orthorhombic Ca₃Hf₂O₇ (#36) / ML-r2SCAN / mean sound velocity vm: 4.0 km s⁻¹
tetragonal Ni₂BeSi₃ (#115) / ML-r2SCAN / mean sound velocity vm: 4.3 km s⁻¹
orthorhombic BaCaZr₂P₄ (#63) / ML-r2SCAN / mean sound velocity vm: 3.6 km s⁻¹
trigonal La₆Ag₂Pd (#164) / ML-r2SCAN / mean sound velocity vm: 1.6 km s⁻¹
orthorhombic Sr₄NbGa₃ (#25) / ML-r2SCAN / mean sound velocity vm: 2.2 km s⁻¹
rhombohedral Na₂HfSi₃O₉ (#146) / ML-r2SCAN / mean sound velocity vm: 3.8 km s⁻¹
rhombohedral Zr₃Tl₆Zn₆Ag₂Pt (#160) / ML-r2SCAN / mean sound velocity vm: 1.8 km s⁻¹
cubic TiNiRhAl (#216) / ML-r2SCAN / mean sound velocity vm: 3.7 km s⁻¹
cubic Ni₃MnSe₄ (#215) / ML-r2SCAN / mean sound velocity vm: 2.1 km s⁻¹
tetragonal Pd₃Pt₄Zn (#139) / ML-r2SCAN / mean sound velocity vm: 2.2 km s⁻¹
orthorhombic CaAl₅Ge₂ (#71) / ML-r2SCAN / mean sound velocity vm: 2.8 km s⁻¹
tetragonal Li₉In₄Ga₄N₁₁ (#139) / ML-r2SCAN / mean sound velocity vm: 4.2 km s⁻¹